Estimates, from a fitted model

Columns: ML-estimated elastic constant c12 [GPa]; ML-estimated bulk modulus [GPa]
H3K4LiO16S4: 21.9 26.0
Zr0.97S0.5Se1.5: 24.8 36.8
Al0.8Co6.32W0.8272Re0.0528 (Pm-3m): 174 209
GdH3S3: 26.8 36.0
I5Sb: 6.4 8.9
Cl15DyRb4Zr2: 10.9 14.9
molybdenum monocarbide: 225 351
Zn0.99Mn0.01O2H2: 46.1 37.7
Cl2CsK (Fm-3m): 7.5 16.9
Ni0.65Fe0.35: 143 179
Hf3S10Sr4: 33.0 74
HfNi6O14Ti3: 139 183
Sn3Fe3Rh: 84 117
Mg2Si0.6Sn0.4: 22.0 49.5
Co0.6Cu0.4: 124 157
Fe4Ge23: 37.2 94
In0.01Cd0.99: 39.9 45.8
Ti0.9V0.1: 87 105
Mg2O: 56 85
C2HfW: 178 314
Mg0.97Mn0.03O2H2: 43.5 41.1
Tb0.8Dy0.2: 25.9 39.0
Ba3F12Fe2: 37.0 48.5
FeGeIrMn: 176 200
Ca3Ga5Sm: 26.2 53
Li2Eu1.59K0.41Ta3O10: 89 130
AlAsSe4 (P3_121): 2.84 19.7
B2CHoRh2: 168 208
Ag2CF2: 33.8 37.8
Nb0.81Mo0.19: 139 185
Ba3Sb: 10.0 19.0
Gd2Ge2HfO9: 96 149